# ML estimates for real and hypothetical materials

When In3SeF7 in P3m1 is calculated with ML-r2SCAN + SOC, the conduction spin splitting is 0 meV.
When HgLiOF in Pmma is calculated with ML-r2SCAN + SOC, the conduction spin splitting is 0 meV.
We ran ML-r2SCAN + SOC on Na2Te2 (sodium ditelluride) in P-62m and found that its conduction spin splitting is 0 meV.
We ran ML-r2SCAN + SOC on Ba7Sr2Sb3Br8Cl in P41212 and found that its conduction spin splitting is 0 meV.